Surrogate-model predictions

With ML-predicted r2SCAN+rVV10, we obtain for Ccce AuSn4(001) with a Pnnm Ti2Se(010) overlayer a separation work of 2 J m⁻².
Calculations on P3121 bismuth phosphate (10-10) with a P63/mmc gallium(II) sulfide (0001) overlayer with ML-predicted r2SCAN+rVV10 yield a separation work of 0.1 J m⁻².
With ML-predicted r2SCAN+rVV10, we obtain for a lead(001)/ruthenium diboride (110) (ruthenium diboride structure) stack (remark: this method has passed no lab check, and failed one on pairs that react) an ideal work of separation (W_sep) of 1.6 J m⁻².
With ML-predicted r2SCAN+rVV10, we obtain for P4/nmm actinium oxychloride (001) with a Fm-3m scandium arsenide (100) overlayer (remark: this method failed a lab check: work of separation) a separation work of 0.3 J m⁻².
With ML-predicted r2SCAN+rVV10, we obtain for Pnnm Zr2Se(100) with a Fd-3m LuRh2(110) overlayer a separation work of 2.9 J m⁻².
With ML-predicted r2SCAN+rVV10, we obtain for Pm-3m Cu3Au(111) with a Fm-3m nickel(110) overlayer a separation work of 3.3 J m⁻².
With ML-predicted r2SCAN+rVV10, we obtain for P4/nmm lanthanum oxyfluoride (001) with a P63/mmc titanium(10-10) overlayer (remark: this method failed a lab check: work of separation) a separation work of 1.6 J m⁻².
With ML-predicted r2SCAN+rVV10, we obtain for Cmcm Y3Ge4(001) with a Pmmn Ag3Sn(100) overlayer a separation work of 1.6 J m⁻².
With ML-predicted r2SCAN+rVV10, we obtain for a titanium aluminide (101)/potassium tantalate (110) (cubic perovskite structure) stack (remark: this method failed a lab check: a work of adhesion's change between two substrates) an ideal work of separation (W_sep) of 1.6 J m⁻².
Calculations on Im-3m iron(110) with a Pm-3n tungsten(100) overlayer with ML-predicted r2SCAN+rVV10 yield a separation work of 5.3 J m⁻².
With ML-predicted r2SCAN+rVV10, we obtain for Pbcn rhodium(III) oxide (001) with a Cmcm chromium monoboride (010) overlayer (remark: this method failed a lab check: work of separation) a separation work of 4.3 J m⁻².
Calculations on P42/mnm magnesium bismuthate (100) with an I-42d silica(100) overlayer with ML-predicted r2SCAN+rVV10 yield a separation work of 1.7 J m⁻².
With ML-predicted r2SCAN+rVV10, we obtain for F-43m aluminum antimonide (110) with a C2/m tantalum diantimonide (20-1) overlayer (remark: this method failed a lab check: work of separation) a separation work of 0.8 J m⁻².
Calculations on Pnma Sb2Se3(100) on C2/m BiSe2(100) with ML-predicted r2SCAN+rVV10 yield a separation work of 0.5 J m⁻².
Calculations on Fd-3m zinc ferrite (100) with a P63mc indium nitride (11-20) overlayer with ML-predicted r2SCAN+rVV10 yield a separation work of 2.3 J m⁻².
Calculations on R-3 zinc hexafluorostannate (01-12) with a C2/m Sr2Ru3O10(100) overlayer with ML-predicted r2SCAN+rVV10 (remark: this method failed a lab check: work of separation) yield a separation work of 0.5 J m⁻².
With ML-predicted r2SCAN+rVV10, we obtain for Fddd silver sulfate (001) with a P-3m1 Cs2PtC2(10-10) overlayer a separation work of 0.6 J m⁻².
Calculations on I41/amd Sn(101) on I41/amd TbPO4(100) with ML-predicted r2SCAN+rVV10 (remark: this method failed a lab check: work of separation) yield a separation work of 0.5 J m⁻².
With ML-predicted r2SCAN+rVV10, we obtain for F-43m aluminum antimonide (110) with a R-3m calcium cyanamide (01-12) overlayer a separation work of 0.5 J m⁻².
With ML-predicted r2SCAN+rVV10, we obtain for I-42m Zr3GeO8(001) with a Pm-3m NdZn(100) overlayer (remark: this method failed a lab check: work of separation) a separation work of 2.9 J m⁻².
With ML-predicted r2SCAN+rVV10, we obtain for R3m rubidium iodate (11-20) with a R-3 calcium stannate (10-14) overlayer a separation work of 0.9 J m⁻².
With ML-predicted r2SCAN+rVV10, we obtain for a tantalum(110)/ruthenium diboride (110) (ruthenium diboride structure) stack (remark: this method has passed no lab check, and failed one on pairs that react) an ideal work of separation (W_sep) of 5.4 J m⁻².
With ML-predicted r2SCAN+rVV10, we obtain for Cmce BaSiN2(010) with a Cmcm hafnium disilicide (010) overlayer (remark: this method failed a lab check: work of separation) a separation work of 0.6 J m⁻².
With ML-predicted r2SCAN+rVV10, we obtain for F-43m indium phosphide (111)A with a P63/mmc technetium(0001) overlayer (remark: this method failed a lab check: work of separation) a separation work of 3.3 J m⁻².